Approximate values from a learned model for materials that may not exist (not simulated directly)

[ML-HSE06 with spin–orbit coupling] GaSb0.25As0.75/Ga0.5In0.5P heterojunction, pseudomorphic on GaAs(001) (remark: this method failed a lab check): electron barrier from the first layer into the second = 0.15 eV
[ML-r2SCAN+rVV10 with HSE06 band edges] Nb5Si3(100)/MnO2(100) (remark: this method failed a lab check): electron barrier = 0.17 eV
[ML-r2SCAN] BaRhSiN3 [C2/m]: predicted band gap = 0.19 eV
[ML-r2SCAN] largely disordered AlAu/ZrO2, with 4.5 O/nm² at the interface (remark: a learned potential made the glass; this method failed a lab check): effective work function = 3.78 eV
[ML-r2SCAN] β-titanium, dilute Sn impurity: heat of solution from its element = -1.28 eV
[ML-r2SCAN] monoclinic LaNO4 [P2/m]: predicted band gap = 3.33 eV
[ML-r2SCAN+rVV10] tetragonal strontium pyrotantalate [I4/mmm]: energy of formation = -3.40 eV/atom
[ML-r2SCAN with HSE06's shift] amorphous As27P44Te29 (remark: a learned potential made the glass; this method failed a lab check): predicted Tauc gap = 0.63 eV
[ML-HSE06] monoclinic Bi2PdRb2 [C2]: electronic permittivity = 10.1
[ML-r2SCAN+rVV10] Cmcm KCuO2(110) on Ima2 Sr2In2O5(100) (remark: this method failed a lab check): work of separation = 1.02 J/m²
[an ML model of a dielectric-dependent hybrid with spin–orbit coupling] β-Al0.75In0.5Ga0.75O3/β-In0.25Al0.75GaO3 heterojunction, pseudomorphic on β-Al0.75Ga1.25O3(001) (remark: this method failed a lab check): hole barrier from the first layer into the second = 0.18 eV
[ML-r2SCAN] RaSnO3 [R-3]: mean electron mass = 0.31 m_e
[ML-r2SCAN+rVV10] amorphous Ir92Na8 oxide (remark: a learned potential made the glass): formation energy = -1.17 eV/atom
[ML-r2SCAN+rVV10 with HSE06 band edges] Sc5Ge3(0001)/CaHI(001) (remark: this method failed a lab check): electron barrier = 0.31 eV
[an ML model of a dielectric-dependent hybrid with spin–orbit coupling] Pb0.5Sr0.5ZrO3/Y0.5Bi0.5Al0.25Sc0.75O3 heterojunction, pseudomorphic on BiInO3(001) (remark: this method failed a lab check): electron barrier from the first layer into the second = -0.46 eV
[ML-HSE06] tetragonal AgLaOTe [P4/nmm]: predicted band gap = 2.36 eV
[ML-r2SCAN] trigonal Cu3NaSe3 [P-31m]: shear modulus = 14.2 GPa
[ML-r2SCAN] orthorhombic AuRuScZn [Pmmm]: bulk modulus = 155 GPa
[ML-r2SCAN with hybrid band edges] La2O3/InAlAs2 (remark: a learned potential made the glass; this method failed a lab check): electron barrier = 1.81 eV
[ML-DD-r2SCANH with spin-orbit coupling] Y3AlVS7 [P63]: predicted band gap = 2.58 eV
[ML-HSE06] monoclinic C7H9BrAsN [C2/c]: predicted band gap = 3.61 eV
[ML-HSE06 with spin–orbit coupling] Zn0.5Mg0.5S0.375Se0.625/GaP heterojunction, pseudomorphic on Ge(110) (remark: this method failed a lab check): electron barrier from the first layer into the second = -0.12 eV
[ML-r2SCAN with HSE06's shift] glassy Al29.6Zr10.9O45.8N13.7 (remark: a learned potential made the glass; this method failed a lab check): predicted Tauc gap = 4.18 eV
[an ML model of a dielectric-dependent hybrid with spin–orbit coupling] BiScO3/KSb0.5Ta0.5O3 heterojunction, pseudomorphic on Sr0.5Ca0.5Zr0.25Ti0.75O3(001) (remark: this method failed a lab check): hole barrier from the first layer into the second = 1.49 eV